Estimated by a model fitted to DFT

- cubic YPt₃(110) on a cubic Pd₃Sn(100) substrate: surrogate r2SCAN+rVV10 work of separation W_sep 3.7 J/m²